Machine-learning estimates for possibly hypothetical materials:

Calculations on SrSnO3/SrHfO3 on KNbO3(001) with an ML model of a dielectric-dependent hybrid + SOC (remark: this method failed a lab check) yield a conduction-band edge of SrHfO3 above that of SrSnO3 of 2.1 eV.
Calculations on the Ba0.5Pb0.5Zr0.25Ti0.75O3/PbTiO3 heterojunction grown on PrScO3(001) with an ML model of a dielectric-dependent hybrid + SOC (remark: this method failed a lab check) yield a conduction-band edge of PbTiO3 above that of Ba0.5Pb0.5Zr0.25Ti0.75O3 of 0.1 eV.
Calculations on the BaxPb1−xTiO3 (x = 0.5)/PbSnxTi1−xO3 (x = 0.25) heterojunction grown on PrGaO3(001) with an ML model of a dielectric-dependent hybrid + SOC (remark: this method failed a lab check) yield a conduction-band edge of PbSn0.25Ti0.75O3 above that of Ba0.5Pb0.5TiO3 of 0.1 eV.
With an ML model of a dielectric-dependent hybrid + SOC, we obtain for the SrHfO3/KNbO3 heterojunction grown on PrScO3(001) (remark: this method failed a lab check) a conduction-band edge of KNbO3 above that of SrHfO3 of -3.0 eV.
With an ML model of a dielectric-dependent hybrid + SOC, we obtain for the β-Al0.5In0.25Ga1.25O3/β-(AlxGa1−x)2O3 (x = 0.75) heterojunction grown on β-Al1.5Ga0.5O3(−201) (remark: this method failed a lab check) a conduction-band edge of β-Al1.5Ga0.5O3 above that of β-Al0.5In0.25Ga1.25O3 of 1.1 eV.
With an ML model of a dielectric-dependent hybrid + SOC, we obtain for SrZr0.5Sn0.5O3/Ba0.5Pb0.5TiO3 on Ba0.5Sr0.5ZrO3(001) (remark: this method failed a lab check) a conduction-band edge of Ba0.5Pb0.5TiO3 above that of SrZr0.5Sn0.5O3 of -2.6 eV.
With an ML model of a dielectric-dependent hybrid + SOC, we obtain for the β-Ga2O3/β-AlInxGa1−xO3 (x = 0.25) heterojunction grown on β-Al0.75Ga1.25O3(001) (remark: this method failed a lab check) a conduction-band edge of β-AlIn0.25Ga0.75O3 above that of β-Ga2O3 of 0.5 eV.
With an ML model of a dielectric-dependent hybrid + SOC, we obtain for the β-(AlxGa1−x)2O3 (x = 0.375)/β-(InxGa1−x)2O3 (x = 0.25) heterojunction grown on β-Ga2O3(010) (remark: this method failed a lab check) a conduction-band edge of β-In0.5Ga1.5O3 above that of β-Al0.75Ga1.25O3 of -1.3 eV.
With an ML model of a dielectric-dependent hybrid + SOC, we obtain for PbHfO3/SrSn0.25Ti0.75O3 on LaScO3(001) (remark: this method failed a lab check) a conduction-band edge of SrSn0.25Ti0.75O3 above that of PbHfO3 of -0.5 eV.
With an ML model of a dielectric-dependent hybrid + SOC, we obtain for the β-(AlxGa1−x)2O3 (x = 0.625)/β-Al0.5In0.25Ga1.25O3 heterojunction grown on β-Al0.25Ga1.75O3(−201) (remark: this method failed a lab check) a conduction-band edge of β-Al0.5In0.25Ga1.25O3 above that of β-Al1.25Ga0.75O3 of -0.8 eV.
With an ML model of a dielectric-dependent hybrid + SOC, we obtain for the β-Ga2O3/β-Al0.75In0.5Ga0.75O3 heterojunction grown on β-Al1.5In0.5O3(001) (remark: this method failed a lab check) a conduction-band edge of β-Al0.75In0.5Ga0.75O3 above that of β-Ga2O3 of 0.1 eV.
With an ML model of a dielectric-dependent hybrid + SOC, we obtain for KNb0.25Sb0.75O3/KTaO3 on La0.5Y0.5ScO3(001) (remark: this method failed a lab check) a conduction-band edge of KTaO3 above that of KNb0.25Sb0.75O3 of 1.1 eV.
With an ML model of a dielectric-dependent hybrid + SOC, we obtain for the β-AlGaO3/β-Al0.25In0.25Ga1.5O3 heterojunction grown on β-Al0.75Ga1.25O3(001) (remark: this method failed a lab check) a conduction-band edge of β-Al0.25In0.25Ga1.5O3 above that of β-AlGaO3 of -1.0 eV.
Calculations on the LaScO3/La0.5Bi0.5Al0.25Sc0.75O3 heterojunction grown on PbHfO3(001) with an ML model of a dielectric-dependent hybrid + SOC (remark: this method failed a lab check) yield a conduction-band edge of La0.5Bi0.5Al0.25Sc0.75O3 above that of LaScO3 of -1.6 eV.
Calculations on the β-AlxIn1−xGaO3 (x = 0.75)/β-(AlxGa1−x)2O3 (x = 0.375) heterojunction grown on β-Al1.25In0.25Ga0.5O3(010) with an ML model of a dielectric-dependent hybrid + SOC (remark: this method failed a lab check) yield a conduction-band edge of β-Al0.75Ga1.25O3 above that of β-Al0.75In0.25GaO3 of 0.3 eV.
With an ML model of a dielectric-dependent hybrid + SOC, we obtain for the LaxY1−xInO3 (x = 0.5)/LaAlO3 heterojunction grown on PbZr0.5Ti0.5O3(001) (remark: this method failed a lab check) a conduction-band edge of LaAlO3 above that of La0.5Y0.5InO3 of 0.4 eV.
Calculations on the SrHfO3/KNbO3 heterojunction grown on Ba0.5Pb0.5SnO3(001) with an ML model of a dielectric-dependent hybrid + SOC (remark: this method failed a lab check) yield a conduction-band edge of KNbO3 above that of SrHfO3 of -3.0 eV.
With an ML model of a dielectric-dependent hybrid + SOC, we obtain for the β-AlGaO3/β-AlInxGa1−xO3 (x = 0.25) heterojunction grown on β-In0.25Ga1.75O3(010) (remark: this method failed a lab check) a conduction-band edge of β-AlIn0.25Ga0.75O3 above that of β-AlGaO3 of -0.4 eV.
With an ML model of a dielectric-dependent hybrid + SOC, we obtain for NaNbO3/SrTiO3 on BiAl0.75Sc0.25O3(001) (remark: this method failed a lab check) a conduction-band edge of SrTiO3 above that of NaNbO3 of 0.4 eV.
With an ML model of a dielectric-dependent hybrid + SOC, we obtain for the AgTaO3/BaxPb1−xTiO3 (x = 0.5) heterojunction grown on KTa0.5Sb0.5O3(001) (remark: this method failed a lab check) a conduction-band edge of Ba0.5Pb0.5TiO3 above that of AgTaO3 of -0.4 eV.
Calculations on the La0.5Y0.5Al0.25In0.75O3/BaxCa1−xSnO3 (x = 0.5) heterojunction grown on LaGa0.25Sc0.75O3(001) with an ML model of a dielectric-dependent hybrid + SOC (remark: this method failed a lab check) yield a conduction-band edge of Ba0.5Ca0.5SnO3 above that of La0.5Y0.5Al0.25In0.75O3 of -2.0 eV.
Calculations on the PbSnxTi1−xO3 (x = 0.5)/LaScO3 heterojunction grown on SrTiO3(001) with an ML model of a dielectric-dependent hybrid + SOC (remark: this method failed a lab check) yield a conduction-band edge of LaScO3 above that of PbSn0.5Ti0.5O3 of 2.3 eV.
With an ML model of a dielectric-dependent hybrid + SOC, we obtain for the SrSnxTi1−xO3 (x = 0.5)/SrSnO3 heterojunction grown on PbZr0.25Sn0.75O3(001) (remark: this method failed a lab check) a conduction-band edge of SrSnO3 above that of SrSn0.5Ti0.5O3 of -1.2 eV.
Calculations on the KTaxSb1−xO3 (x = 0.5)/YLuO3 heterojunction grown on CaSnO3(001) with an ML model of a dielectric-dependent hybrid + SOC (remark: this method failed a lab check) yield a conduction-band edge of YLuO3 above that of KTa0.5Sb0.5O3 of 2.1 eV.